Machine-learning estimates, not calculations

* film of Mo5Si3(101) on Hf2Te(100): surrogate r2SCAN+rVV10 work of interfacial separation 2.8 J m-2
* Im-3m Ir3Ge7(100) on Pca21 PtGeSe(010): surrogate r2SCAN+rVV10 (remark: this method failed a lab check: work of separation) work of interfacial separation 1.4 J m-2
* R-3m Cs2O(0001) on P63/mmc GaS(0001): surrogate r2SCAN+rVV10 work of interfacial separation 0.3 J m-2
* Rh(111)/GaN(10−10) interface: surrogate r2SCAN+rVV10 (remark: this method failed its lab check) work of separation (WoS) 2.5 J m-2
* film of Sc5Si3(0001) on YI3(0001): surrogate r2SCAN+rVV10 (remark: this method failed a lab check: work of separation) work of interfacial separation 0.8 J m-2
* P63/mcm Hf5Ge3(10-10) on I4/mmm TaNi2(001): surrogate r2SCAN+rVV10 work of interfacial separation 4.6 J m-2
* film of Y2BiO2(001) on HfH2(101): surrogate r2SCAN+rVV10 work of interfacial separation 1.7 J m-2
* I4/mmm TiAl3(001) on I41/amd NbBO4(110): surrogate r2SCAN+rVV10 (remark: this method failed a lab check: work of separation) work of interfacial separation 2.2 J m-2
* Pm-3m LaSn3(110) on P4/nmm ThOSe(001): surrogate r2SCAN+rVV10 (remark: this method failed a lab check: work of separation) work of interfacial separation 0.8 J m-2
* film of TiSi2(010) (Cmcm) on BaSnF6(10-10): surrogate r2SCAN+rVV10 (remark: this method failed a lab check: work of separation) work of interfacial separation 1.9 J m-2
* film of Hf2S(0001) on AlNbO4(110): surrogate r2SCAN+rVV10 (remark: this method failed a lab check: work of separation) work of interfacial separation 2.6 J m-2
* P21/m MoTe2(001) on Pnma HfSi(001): surrogate r2SCAN+rVV10 work of interfacial separation 0.8 J m-2
* Pnma IrGe(001) on R-3m TlSbTe2(11-20): surrogate r2SCAN+rVV10 (remark: this method failed a lab check: work of separation) work of interfacial separation 1.1 J m-2
* film of PtS2(0001) on FeSi(100): surrogate r2SCAN+rVV10 work of interfacial separation 1.6 J m-2
* film of Th(100) on BaGeF6(11-20): surrogate r2SCAN+rVV10 (remark: this method failed a lab check: work of separation) work of interfacial separation 1 J m-2
* film of ScAl3(100) on HfN(100): surrogate r2SCAN+rVV10 work of interfacial separation 2 J m-2